Neural-network predictions (not simulated directly).

When a solid solution of cadmium in copper at a temperature of 450 K is calculated with ML-r²SCAN, the free energy of segregation to grain boundaries is -0.52 eV.

We ran ML-r²SCAN on a solid solution of yttrium in copper at a temperature of 650 K and found that its free energy of segregation to grain boundaries is -1.43 eV.

When a solid solution of nickel in ruthenium at a temperature of 800 K is calculated with ML-r²SCAN, the free energy of segregation to grain boundaries is -0.38 eV.

When a solid solution of potassium in ruthenium at a temperature of 450 K is calculated with ML-r²SCAN, the free energy of segregation to grain boundaries is -1.76 eV.

We ran ML-r²SCAN on a solid solution of cobalt in platinum at a temperature of 900 K and found that its free energy of segregation to grain boundaries is 0.05 eV.

When P in Ir at 900 K is calculated with ML-r²SCAN, the free energy of segregation to grain boundaries is -1.74 eV.

When Se in Ag at 450 K is calculated with ML-r²SCAN, the free energy of segregation to grain boundaries is -0.35 eV.

When a solid solution of barium in aluminum at a temperature of 550 K is calculated with ML-r²SCAN, the free energy of segregation to grain boundaries is -2.25 eV.

When Mg in Al at 550 K is calculated with ML-r²SCAN, the free energy of segregation to grain boundaries is -0.32 eV.

We ran ML-r²SCAN on a solid solution of molybdenum in titanium at a temperature of 900 K and found that its free energy of segregation to grain boundaries is -0.41 eV.

We ran ML-r²SCAN on Br in an hcp Co matrix (T = 550 K) and found that its free energy of segregation to grain boundaries is -1.12 eV.

When Hf in Ti at 650 K is calculated with ML-r²SCAN, the free energy of segregation to grain boundaries is -0.14 eV.